Neural-network predictions for real and hypothetical materials (not simulated directly)

Calculations on an amorphous SiO2/HfO2 stack with an oxide layer whose cations are 75% polonium and 25% yttrium with ML-r²SCAN (remark: a learned potential made the glass; this method failed a lab check; the HfO2 is largely crystalline) yield a threshold shift of -0.780 V.

With ML-r²SCAN, we obtain for an amorphous SiO2/HfO2 stack with an oxide layer whose cations are 75% tin and 25% technetium (remark: a learned potential made the glass; this method failed a lab check; the HfO2 is largely crystalline) a threshold shift of -0.068 V.

With ML-r²SCAN, we obtain for an amorphous SiO2/HfO2 stack with an oxide layer whose cations are 50% radium and 50% neodymium (remark: a learned potential made the glass; this method failed a lab check; the HfO2 is largely crystalline) a threshold shift of -0.876 V.

With ML-r²SCAN, we obtain for amorphous SiO2/HfO2 with an oxide layer of 75% Zr and 25% Th (remark: a learned potential made the glass; this method failed a lab check; the HfO2 is largely crystalline) a threshold shift of -0.177 V.

With ML-r²SCAN, we obtain for SiO2/HfO2 (amorphous, dipole layer: P oxide, cation dose: 3.6×10¹⁴/cm²) (remark: a learned potential made the glass; this method failed a lab check; the HfO2 is largely crystalline) a threshold shift of -0.478 V.

With ML-r²SCAN, we obtain for an amorphous SiO2/HfO2 stack with an oxide layer whose cations are 75% molybdenum and 25% zirconium (remark: a learned potential made the glass; this method failed a lab check; the HfO2 is largely crystalline) a threshold shift of -0.212 V.

With ML-r²SCAN, we obtain for an amorphous SiO2/HfO2 stack with an oxide layer whose cations are 50% beryllium and 50% cerium (remark: a learned potential made the glass; this method failed a lab check; the HfO2 is largely crystalline) a threshold shift of -0.318 V.

With ML-r²SCAN, we obtain for an amorphous SiO2/HfO2 stack with an oxide layer whose cations are 75% tin and 25% barium (remark: a learned potential made the glass; this method failed a lab check; the HfO2 is largely crystalline) a threshold shift of -0.442 V.

With ML-r²SCAN, we obtain for amorphous SiO2/HfO2 with a mixed-oxide dipole layer (50% Nd, 50% La, 3.6×10¹⁴ cations/cm²) (remark: a learned potential made the glass; this method failed a lab check; the HfO2 is largely crystalline) a threshold shift of -0.621 V.

With ML-r²SCAN, we obtain for an amorphous SiO2/HfO2 stack with an oxide layer whose cations are 50% terbium and 50% titanium (remark: a learned potential made the glass; this method failed a lab check; the HfO2 is largely crystalline) a threshold shift of -0.205 V.

Calculations on amorphous SiO2/HfO2 with an oxide layer of P with ML-r²SCAN (remark: a learned potential made the glass; this method failed a lab check; the HfO2 is largely crystalline) yield a threshold shift of -0.478 V.

With ML-r²SCAN, we obtain for an amorphous SiO2/HfO2 stack with an oxide layer whose cations are 75% vanadium and 25% germanium (remark: a learned potential made the glass; this method failed a lab check; the HfO2 is largely crystalline) a threshold shift of -0.189 V.